Surrogate-model predictions

According to surrogate r2SCAN+rVV10, orthorhombic BaAg2 (121)/hexagonal HfB2 (10-11) has a work of separation of 2 J/m².
According to surrogate r2SCAN+rVV10, the Si-terminated La2SiO5 (010) (X1 oxyorthosilicate type)–Ir (001) interface (remark: this method failed a lab check: a work of adhesion's change between two substrates) has a work of separation of 1.13 J/m².
At the surrogate r2SCAN+rVV10 level, cubic Cu3Au (111)/orthorhombic SrCO3 (001) (remark: this method failed a lab check: work of separation) shows a work of separation of 0.44 J/m².
At the surrogate r2SCAN+rVV10 level, cubic LaS (100)/trigonal MgBe2N2 (10-11) (remark: this method failed a lab check: work of separation) shows a work of separation of 0.52 J/m².
According to surrogate r2SCAN+rVV10, Pnma SrCaGe(100) on P-3m1 MgBr2(0001) has a work of separation of 0.34 J/m².
According to surrogate r2SCAN+rVV10, the N-terminated Ta2N (11−21) (ε-Fe2N type)–Al (111) interface (remark: this method has passed no lab check, and failed one on pairs that react) has a work of separation of 1.9 J/m².
According to surrogate r2SCAN+rVV10, Immm V3B4(001) on P63mc CdBr2(0001) [4H polytype] (remark: this method failed a lab check: work of separation) has a work of separation of 1 J/m².
At the surrogate r2SCAN+rVV10 level, orthorhombic ScSi (111)/orthorhombic Ir2Si (001) shows a work of separation of 3.97 J/m².
According to surrogate r2SCAN+rVV10, orthorhombic FeAl6 (001)/cubic Si (111) (remark: this method failed a lab check: work of separation) has a work of separation of 2.56 J/m².
At the surrogate r2SCAN+rVV10 level, tetragonal Sn (101)/tetragonal Nb4O5 (201) shows a work of separation of 1.36 J/m².
At the surrogate r2SCAN+rVV10 level, I4/mcm Fe2B(001) on Fm-3m ZrB12(100) shows a work of separation of 4.86 J/m².
According to surrogate r2SCAN+rVV10, hexagonal Mo2GaC (0001)/cubic TbHg (110) has a work of separation of 3.44 J/m².
At the surrogate r2SCAN+rVV10 level, cubic Y2C3 (110)/hexagonal Tc (10-10) shows a work of separation of 3.08 J/m².
At the surrogate r2SCAN+rVV10 level, monoclinic BiVO4 (11-1)/orthorhombic KAuO2 (001) shows a work of separation of 0.44 J/m².
According to surrogate r2SCAN+rVV10, cubic Ge (111)/rhombohedral RbTmO2 (0001) has a work of separation of 0.43 J/m².
According to surrogate r2SCAN+rVV10, Fd-3m LaMg2(110) on P63/mmc Zr2InN(0001) has a work of separation of 2.38 J/m².
At the surrogate r2SCAN+rVV10 level, trigonal PtSe2 (0001)/cubic LuPd (111) shows a work of separation of 1.88 J/m².
According to surrogate r2SCAN+rVV10, monoclinic Pt3Si (11-1)/trigonal SrMg2Sb2 (0001) (remark: this method failed a lab check: work of separation) has a work of separation of 1.86 J/m².
At the surrogate r2SCAN+rVV10 level, cubic BaNbO3 (110)/cubic Rh (111) shows a work of separation of 2.1 J/m².
According to surrogate r2SCAN+rVV10, tetragonal Sn (100)/monoclinic Nb2O5 (001) (remark: this method failed a lab check: work of separation) has a work of separation of 0.4 J/m².
At the surrogate r2SCAN+rVV10 level, hexagonal Hf2S (10-10)/cubic Co (111) shows a work of separation of 2.92 J/m².
At the surrogate r2SCAN+rVV10 level, hexagonal FeSn (0001)/hexagonal Be (0001) shows a work of separation of 3.51 J/m².
At the surrogate r2SCAN+rVV10 level, monoclinic Ta2O5 (100)/orthorhombic GdGaO3 (110) shows a work of separation of 2.1 J/m².
According to surrogate r2SCAN+rVV10, the KTaO3 (110) (cubic perovskite type)–Cr (110) interface (remark: this method failed a lab check: a work of adhesion's change between two substrates) has a work of separation of 1.89 J/m².